Surrogate-model predictions

With ML-r2SCAN+rVV10, we obtain for a TaSi2(0001)/YPt3(100) stack a work per unit area to separate the interface into two free surfaces of 4.93 J m⁻².
With ML-r2SCAN+rVV10, we obtain for a Nb(110)/TaN-terminated ε-TaN-type TaN(0001) stack (remark: this method has passed no lab check, and failed one on pairs that react) a reversible work per unit area to separate the interface into two free surfaces of 4.16 J m⁻².
Calculations on a hexagonal CdS(0001)B/AlAs(111)A stack with ML-r2SCAN+rVV10 yield a work per unit area to separate the interface into two free surfaces of 2 J m⁻².
Calculations on a MoB(001)/ScVO4(101) stack with ML-r2SCAN+rVV10 (remark: this method failed a lab check: work of separation) yield a work per unit area to separate the interface into two free surfaces of 1.03 J m⁻².